crystal & symmetry & functional & result \\
\hline
InGa2AlO6 & #2 & ML-r2SCAN meta-GGA & electronic part of the relative permittivity (εel) 3.64 \\
CuSc2PS2 & #160 & ML-r2SCAN meta-GGA & electronic part of the relative permittivity (εel) 11.4 \\
NiAs2O6 & #136 & ML-r2SCAN+U and HSE06 & electronic part of the relative permittivity (εel) 4.16 \\
C5H9Cl2O3V & C2/c & ML-HSE06, on the structure from r2SCAN+U & electronic part of the relative permittivity (εel) 2.76 \\
MgBe5Ga3Sb3N12 & #7 & ML-r2SCAN meta-GGA & ε∞ (r2SCAN) 5.36 \\
C9H10NO12Pr & #2 & ML-r2SCAN meta-GGA & electronic part of the relative permittivity (εel) 2.79 \\
Ti3SiO6 & Fdd2 & ML-HSE06 hybrid DFT & electronic part of the relative permittivity (εel) 5.14 \\
argyrodite-type Ag7AsS6 & - & ML-r2SCAN and r2SCAN+rVV10 & electronic part of the relative permittivity (εel) 8.0 \\
CeO2 & P21/c & ML-HSE06 hybrid DFT & electronic part of the relative permittivity (εel) 5.68 \\
HfP2S6 & #59 & ML-r2SCAN meta-GGA & ε∞ (r2SCAN) 5.34 \\
ErCu3O2(SeO3)2Br & #59 & ML-r2SCAN and HSE06 & electronic part of the relative permittivity (εel) 3.94 \\
RaYCoCO6 & #15 & ML-HSE06 hybrid DFT & electronic part of the relative permittivity (εel) 3.62 \\